{"compound": "rhombohedral F6Li2V", "space_group": "R-3", "method": "ML-r²SCAN+rVV10", "valence-band hole effective mass [mₑ]": 22}
{"compound": "amorphous Ta69Hf27B4 oxide", "method": "ML-r²SCAN+rVV10", "remark": "a learned potential made the glass", "formation energy [eV atom⁻¹]": -3.2}
{"compound": "trigonal In2O2Sn", "space_group": "P-3", "system": "(0001) face", "method": "ML-r²SCAN", "vacuum work function [eV]": 4.0}
{"compound": "V3GaCo2BiAs6O23", "space_group": "C2/c", "method": "ML-r²SCAN+U", "m_e* [mₑ]": 14}
{"compound": "InP/GaAs0.25Sb0.75 on AlAs(001)", "method": "ML-HSE06 + spin-orbit coupling", "remark": "this method failed a lab check", "valence band offset of InP with respect to GaAs0.25Sb0.75 [eV]": -1.2}
{"compound": "crystalline Cr3Hf/a-HfSiO4 interface, interfacial oxygen 7 nm⁻²", "method": "ML-r²SCAN", "remark": "a learned potential made the glass", "work of separation with slabs frozen at the interface geometry [J/m²]": 1.9}
{"compound": "beta-BLi3N2", "system": "substitutional S on the N site (S(N))", "method": "ML-r²SCAN with HSE06 band edges", "remark": "further charges may be stable", "(0/1+) defect level above the top of the valence band [eV]": 3.1}
{"compound": "rhombohedral InSeSi", "space_group": "R-3m", "method": "ML-r²SCAN+rVV10, without spin-orbit coupling, averaged at 300 K, over all directions", "mean hole effective mass m_h* [mₑ]": 0.3}
{"compound": "Ta (110)/monolayer arsenene contact", "method": "ML-r²SCAN+rVV10", "unrelaxed interfacial cleavage energy [J/m²]": 3.2}
{"compound": "a-As15In18Se32S35", "method": "ML-r²SCAN with HSE06's shift", "remark": "a learned potential made the glass; this method failed a lab check", "predicted optical gap E_opt from Tauc extrapolation [eV]": 1.7}
{"compound": "orthorhombic AcO3Y", "space_group": "Pnma", "method": "ML-r²SCAN", "predicted E_gap [eV]": 5.1}
{"compound": "MnBe4", "space_group": "R-3m", "method": "ML-r²SCAN", "predicted E_gap [eV]": 0.0}
{"compound": "V2MoSi", "space_group": "P42/mmc", "system": "V and Si on each other's sites, charge: 0", "method": "ML-r²SCAN", "antisite pair formation energy (nearby sites) [eV]": 1.8}
{"compound": "Nb3La/a-ZrO2 interface", "method": "ML-r²SCAN", "remark": "a learned potential made the glass; this method failed a lab check", "effective metal work function [eV]": 3.6}
{"compound": "orthorhombic In2S4Sn", "space_group": "Cccm", "method": "ML-r²SCAN+rVV10", "valence-band hole effective mass [mₑ]": 0.7}
{"compound": "trigonal GaPtSi2", "space_group": "P31m", "system": "Ga_Pt + Pt_Ga antisite pair, charge: 0", "method": "ML-r²SCAN", "antisite pair formation energy (nearby sites) [eV]": 1.2}
{"compound": "β-Ga2O3 (010)–Ir interface", "method": "ML-r²SCAN", "energy per unit interface area [J/m²]": 2.8}
{"compound": "monoclinic Ge2MnO6", "space_group": "C2/c", "system": "(11-1) face", "method": "ML-r²SCAN+U", "ionisation energy [eV]": 7.9}
{"compound": "film of a-Lu0.9Sn0.1O1.55 on GaN", "method": "ML-r²SCAN with hybrid band edges", "remark": "a learned potential made the glass; this method failed a lab check", "ΔE_c (Lu0.9Sn0.1O1.55 relative to GaN) [eV]": 0.7}
{"compound": "trigonal ordered DyTa0.5Nb0.5Ge", "space_group": "P3", "method": "ML-PBEsol", "formation energy per atom [eV atom⁻¹]": -0.6}
{"compound": "orthorhombic AuDySrTe3", "space_group": "Pnma", "method": "ML-HSE06", "remark": "4f levels left out", "predicted E_gap [eV]": 1.3}
{"compound": "Mg2GeO4", "space_group": "Amm2", "system": "(001) surface", "method": "ML-r²SCAN", "ionisation energy [eV]": 6.9}
{"compound": "triclinic ordered Ba0.8Ca1.2SnS3", "space_group": "P1", "method": "ML-r²SCAN", "predicted E_gap [eV]": 1.5}
{"compound": "hexagonal MgN2Ni6Sc3", "space_group": "P6_3/mmc", "method": "ML-r²SCAN+rVV10", "formation energy per atom [eV atom⁻¹]": -0.7}